| crystal | symmetry | system | theory | remark | result |
|---|---|---|---|---|---|
| TiHfN₂ | R-3m, #166 | - | ML-r²SCAN | - | mean linear thermal expansion at 300 K 7.2 ppm/K |
| aluminate sodalite Al₆Sr₄O₁₂Se | - | - | ML-HSE06 | - | static permittivity 9.2 |
| a-Si₀.₇₆Ta₀.₂₄O₁.₅₄₂N₀.₃₈₅ | - | - | ML-r²SCAN | a learned potential made the glass | formation energy -2.46 eV/atom |
| Al₃AgAs₂S₂ | Cm, #8 | point defect Ge_As | ML-DD-RSH-CAM | further charges may be stable | transition level above valence band (0/-1) 0.82 eV |
| Ti₆SrN₄ | Cmcm, #63 | - | ML-PBEsol | - | estimated band gap 0.00 eV |
| a-(HfO₂)₀.₅₆₇(TiO₂)₀.₃₀₉(SiO₂)₀.₀₉₃(Y₂O₃)₀.₀₃₁ | - | - | ML-r2SCAN+rVV10 | a learned potential made the glass | Young's modulus 131 GPa |
| monoclinic Ni₃Sn₄(001)/orthorhombic KCuO₂(010) interface | - | - | ML-r2SCAN+rVV10 | this method failed a lab check | work of separation 0.51 J/m² |
| ZnMg₄Te₅ | Cmcm, #63 | point defect Si_Zn | an ML model of the study of a defect (r2SCAN+rVV10, against HSE06's band edges, with one trapped carrier's self-interaction removed) | further charges may be stable | defect's formation energy in mid-gap, under the growth that favours it 1.19 eV |
| a-(SiO₂)₀.₉₅₃(Ta₂O₅)₀.₀₄₇ | - | - | ML-r2SCAN+rVV10 | a learned potential made the glass | Young's modulus 67 GPa |
| TiTe₂/1L BiOBr | - | - | ML-r2SCAN+rVV10 | - | unrelaxed work of separation 0.22 J/m² |
| Pt₉Li₄H₂₇ | P4/mmm, #123 | - | ML-r²SCAN | - | bulk modulus 96 GPa |
| Hg₄BeCs₂GeSe₈ | Ibam, #72 | - | ML-HSE06 | - | energy of formation -0.63 eV/atom |